Within ML-r2SCAN+rVV10, the (10$\bar{2}$) facet of triclinic Sb$_{2}$F$_{5}$Cl (P1, no. 1) is found to have a γ$_{surf}$ of 0.24 J/m^2.
Within ML-r2SCAN, the (110) facet of cubic Ti$_{3}$Ir (Pm$\bar{3}$n, no. 223) is found to have a γ$_{surf}$ of 2.18 J/m^2.
Within ML-r2SCAN, the (110) surface of CuPSe2 (Pnma) is found to have a γ$_{surf}$ of 0.16 J/m^2.
Within ML-PBEsol, the (110) facet of tetragonal Y$_{4}$Pd$_{3}$Hf$_{16}$ (P4/mmm, no. 123) is found to have a γ$_{surf}$ of 1.74 J/m^2.
Within ML-r2SCAN+rVV10, the (001) facet of monoclinic YNbO$_{4}$ (P2/c, no. 13) is found to have a γ$_{surf}$ of 1.29 J/m^2.
The (100) facet of cubic Cs$_{2}$Te (Fm$\bar{3}$m, no. 225) was studied in ML-r2SCAN, where its γ$_{surf}$ equals 0.15 J/m^2.
The (116) facet of tetragonal NaAg$_{5}$In (I$\bar{4}$m2, no. 119) was studied in ML-r2SCAN, where its γ$_{surf}$ equals 0.75 J/m^2.
The (111) surface of Sr2AlCaO6 (Fm-3m) was studied in ML-PBEsol, where its γ$_{surf}$ equals 0.98 J/m^2.
The (10$\bar{1}$) facet of monoclinic La$_{4}$Sn$_{5}$Si$_{2}$ (P2/m, no. 10) was studied in ML-r2SCAN, where its γ$_{surf}$ equals 0.67 J/m^2.
The (130) surface of Mg3Pb (Cmcm) was studied in ML-r2SCAN, where its γ$_{surf}$ equals 0.52 J/m^2.
The (20$\bar{2}$3) facet of hexagonal V$_{4}$ZnGeC$_{2}$ (P$\bar{6}$m2, no. 187) was studied in ML-r2SCAN, where its γ$_{surf}$ equals 2.18 J/m^2.
Within ML-r2SCAN+rVV10, the (111) facet of cubic TiNbTc$_{2}$ (Fm$\bar{3}$m, no. 225) is found to have a γ$_{surf}$ of 3.42 J/m^2.
Within ML-r2SCAN+rVV10, the (112) surface of InAlSb2 (P-4m2) is found to have a γ$_{surf}$ of 0.64 J/m^2.
The (001) facet of tetragonal Pd$_{5}$Hf$_{3}$ (I4/mmm, no. 139) was studied in ML-r2SCAN, where its γ$_{surf}$ equals 1.84 J/m^2.
Within ML-r2SCAN, the (10$\bar{1}$) facet of monoclinic Sr$_{3}$In$_{2}$As$_{4}$ (C2/c, no. 15) is found to have a γ$_{surf}$ of 0.53 J/m^2.
The (101) facet of orthorhombic MnFeCo$_{2}$Ge$_{2}$ (Pmma, no. 51) was studied in ML-r2SCAN, where its γ$_{surf}$ equals 1.53 J/m^2.